ML estimates for materials that may not exist (not simulated directly)

Within ML-HSE, InGeTaS5 (001) (P-1) (from the bulk band edges) is found to have a valence band maximum below the vacuum level of 5.93 eV.
FeNiSO4F3 (100) (Cc) (from the bulk band edges) was studied in ML-r2SCAN+U, where its valence band maximum below the vacuum level equals 8.89 eV.